ML estimates for known or invented materials (not first-principles results).

ML-r²SCAN run on Ta3RhGe2C(111) slab (F-43m, no. 216) finished: adsorption energy of H2O by r2SCAN = -1.04 eV
ML-r²SCAN run on Rb2Y2P4S11 (P-1, no. 2) finished: mean lattice thermal conductivity with one isotope of each element at 300 K by the Boltzmann equation in r2SCAN = 0.62 W/(m K)
ML-r²SCAN run on KBe4P3 (Cmcm, no. 63), temp. 300 K finished: isotopically pure lattice thermal conductivity = 9.1 W/(m K)
ML-r2SCAN+rVV10, quasi-harmonic to first order run on hexagonal potassium antimonide finished: mean linear thermal expansion at 300 K by r2SCAN = 28.1 10⁻⁶/K
ML-HSE06 + spin-orbit coupling run on junction between gallium antimonide and gallium arsenide, strained to GaSb (001) (remark: this method failed a lab check) finished: electron barrier from the first layer into the second = -0.71 eV
ML-r²SCAN run on Cu3Al4 (C2/m), (310) surface finished: adsorption energy of H by r2SCAN = -0.25 eV
ML-r²SCAN run on crystalline Nb3AlN4/a-Al2O3 gate stack, interfacial oxygen 4.5 nm⁻² (remark: a learned potential made the glass) finished: unrelaxed work of separation = 4.29 J/m²
ML-r2SCAN+rVV10 run on CsAuPuS3 (Cmcm) finished: mean electron mass = 8.8 electron masses